Machine-learning estimates, not calculations

Compound; Symmetry; System; Functional; Remark; Result
monoclinic InGaZnO4; #10; substitutional K impurity at the Zn site next to a substitutional Mg impurity at the Ga site, an ordered alloy; surrogate HSE06; shallow levels aren't counted; ε(+/0) − Ev 0.33 eV
HfO2; Pca21; Fe on Hf's site next to interstitial Ni; ML-HSE06; shallow levels aren't counted; ε(2+/+) − Ev 1.44 eV
monoclinic gallium oxide; -; (Ge_Ga–La_Ga) defect complex; ML-estimated HSE06; -; binding energy for Fermi level at the host's own trapped hole's level (positive = bound) -0.14 eV
diamond-cubic Ge; Fd-3m; interstitial F next to interstitial Na; surrogate HSE06; -; binding energy for (Fᵢ-Naᵢ)⁰ from Fᵢ⁻ + Naᵢ⁺ (positive = bound) 0.53 eV
cuprite cuprous oxide; Pn-3m, No. 224; interstitial vanadium diffusion, singly positive; ML-estimated r2SCAN; -; migration barrier 0.74 eV
Si; Fd-3m; W migration by the interstitial mechanism, diamond-cubic, charge +2; ML-r2SCAN; -; migration barrier 1.63 eV
cubic boron nitride; -; (Be_B–Ga_B) defect complex; ML-HSE06; -; binding energy for (Be_B-Ga_B)⁻ from Be_B⁻ + Ga_B⁰ (positive = bound) -0.16 eV
cubic calcium fluoride; -; (Lu_Ca–Hᵢ) defect complex; estimated HSE06; -; binding energy for (Lu_Ca-Hᵢ)²⁺ from Lu_Ca⁺ + Hᵢ⁺ (positive = bound) -0.42 eV
4H-SiC; P63mc; vanadium (V, which isn't a vacancy) on Si's site next to interstitial Li; surrogate HSE06; -; binding energy for (vanadium_Si-Liᵢ)⁺ from vanadium_Si⁰ + Liᵢ⁺ (positive = bound) 0.53 eV
wurtzite zinc oxide; -; (Zr_Zn–Clᵢ) defect complex; surrogate HSE06; -; binding energy for (Zr_Zn-Clᵢ)²⁺ from Zr_Zn²⁺ + Clᵢ⁺ + e⁻ (positive = bound) -0.68 eV
monoclinic zirconia; -; (Mg_Zr–Y_Zr) defect complex; estimated HSE06; -; binding energy for (Mg_Zr-Y_Zr)⁻ from Mg_Zr⁰ + Y_Zr⁻ (positive = bound) 0.44 eV
zinc-blende SiGe; -; complex formed by a Sc dopant on a Ge site and vanadium in an interstitial position, atomically ordered alloy; ML-predicted HSE06; -; binding energy for (Sc_Ge-vanadiumᵢ)⁺ from Sc_Ge⁻ + vanadiumᵢ²⁺ (positive = bound) 1.07 eV
cubic indium oxide; -; (Cl_O–Cu_In) defect complex; ML-estimated HSE06; -; binding energy for (Cl_O-Cu_In)⁻ from Cl_O⁺ + Cu_In²⁻ (positive = bound) 1.64 eV
α-alumina; -; (Ga_Al–Li_Al) defect complex; estimated HSE06; -; binding energy for neutral defects (positive = bound) 0.09 eV
wurtzite aluminum nitride; P6₃mc, No. 186; (Ti_Al–Oᵢ) defect complex; estimated HSE06; -; binding energy for (Ti_Al-Oᵢ)⁺ from Ti_Al⁺ + Oᵢ⁰ (positive = bound) 0.52 eV
β-silicon nitride; -; (K_Si–Liᵢ) defect complex; estimated HSE06; -; binding energy for (K_Si-Liᵢ)²⁺ from K_Si⁺ + Liᵢ⁺ (positive = bound) 0.24 eV